Output of a DFT surrogate for known or invented materials:

Calculations on Tl2NbO5 (P63mc) with ML-r²SCAN yield an estimated energy band gap of 0.0 eV.
Calculations on Ti6NiGa (P21) with ML-r²SCAN yield an estimated energy band gap of 0.0 eV.